Wherever a method is named below, the value is a machine-learned estimate of what it would give, not a calculation or measurement. Some random noise has been added.

Checked the ML-HSE06 neutral binding energy (referenced to the two isolated neutral defects, positive if pairing is favoured) for monolayer MoS2 containing an extra N atom on the monolayer and the Sb_S substitutional defect as nearest neighbours and got 1.2 eV.
In ML-r2SCAN, the work of separation after relaxation associated with an interface holding 5.5e14 atoms/cm² of O between Cu(001) and TaB(111) (CrB structure) (remark: not checked against measurements) is 1.3 J/m2.
Within ML-r2SCAN, the relaxed film-substrate work of separation for Al-ended Ti2AlN(0001) (211 MAX structure) covered first with 3.3e14 S atoms per square centimetre and then with Ag(001) (remark: not checked against measurements) comes to 0.7 J/m².
With ML-r2SCAN, the interfacial segregation energy (energy at the preferred interface site, taking the semiconductor interior as zero) for the Bi-on-Ge substitution placed at the alpha-FeSi2-on-Ge(001) interface (remark: an idealized interface) is -1.58 eV.
The dopant segregation energy (positive if the dopant prefers the semiconductor interior to every interface site) that ML-r2SCAN assigns to Bi occupying one Ge site at an interface site in the Ni2B/Ge(111) stack (remark: an idealized interface) is about -0.7 eV.
For N occupying one Si site at the interface between YSb and Si(001) (remark: an idealized interface), the ML-r2SCAN bulk-to-interface transfer energy (dopant energy at the best interface site minus that in the semiconductor) is -1.8 eV.
ML-HSE06 predicts the complex binding energy (sum of the two neutral formation energies minus that of the neutral pair) for the Cu interstitial with the Ru interstitial as its nearest neighbour in CeO2 to be 0.7 eV.
Turning to the Se_Ge substitutional defect at the RhSi/Ge(001) interface (remark: an idealized interface), the ML-r2SCAN dopant segregation energy (positive if the dopant prefers the semiconductor interior to every interface site) amounts to -1.99 eV.
The pair stabilization energy (energy saved by combining two neutral defects into a neutral complex) obtained with ML-HSE06 for a single Ga atom replacing Ge paired with one Cl atom in an interstitial position at nearest-neighbour distance in germanium is 0.7 eV.
The predicted binding energy (neutral pair relative to its separate neutral parts, positive if bound) for the Nb_i defect with substitutional Si on the O site as its nearest neighbour in fluorite CeO2, using ML-HSE06, is 0.9 eV.
Density functional theory with ML-HSE06 puts the pairwise binding energy for the first-neighbour pair formed by the Si_O substitutional defect and one Br atom in place of a host O atom in anatase TiO2 (remark: all defects neutral) at 0.4 eV.
The entry for a film of Re(0001) on ZnO(10-10) (wurtzite structure) with 13.9 O atoms per square nanometre at the interface (remark: not checked against measurements) records the ML-r2SCAN relaxed interfacial work of separation as 0.4 J/m².
Method: ML-HSE06; property: binding energy (neutral pair relative to its separate neutral parts, positive if bound); structure: the 1NN complex of Ti on a host lattice site with Pd at an interstitial site in Si (Fd-3m); value: about 2.3 eV.
